Estimated by a model fitted to DFT

estimated HSE06 predicts that Te on N's site next to Zn on Ga's site in wurtzite GaN (P63mc) has a complex binding energy (Te_{N}²⁺ + Zn_{Ga}⁰ → (Te_{N}-Zn_{Ga})²⁺, positive = bound) of 1.63 eV.
surrogate HSE06 gives Mo on Ga's site next to interstitial Ni in beta-Ga2O3 (C2/m) (remark: shallow levels aren't counted) a trap level Et − Ev (2+/3+) of 1.94 eV.